Estimates, from a fitted model

For each compound: ML-estimated volume per atom [Å³]; ML-estimated heat conductivity [W/mK]
Na$_3$Cr$_2$P$_3$O$_{12}$ 11.08, 3.7
Ca$_2$YRu$_{0.75}$Bi$_{0.25}$O$_6$ 12.95, 2.3
GdNi$_4$Fe (P6/mmm) 13.96, 26
Y$_2$Mn$_3$Cu$_9$P$_7$ 14.27, 2.3
Ce2AgGe3 (Fddd) 23.1, 1.4
Ge$_{0.06}$Ti$_{0.94}$Ag$_8$S$_6$ 19.74, 0.30
La3Hg15Co2 (P4/mbm) 22.6, 11
Sr$_2$Y$_2$CuPbO$_8$ 13.74, 1.7
GaBrF$_6$ 14.42, 1.7
K$_{0.75}$Cs$_{0.25}$ 85.9, 41
B$_3$F$_8$ 13.43, 4.1
Ba$_4$RbB$_{10}$ClO$_{18}$F$_2$ 13.04, 1.8
PrMo$_2$O$_9$ 15.53, 1.8
RbFeBr3 29.7, 0.8
Al$_2$Sr(P$_2$O$_7$)$_2$ 11.51, 2.8
Cd$_6$Sb$_5$Cl$_7$ 27.6, 0.9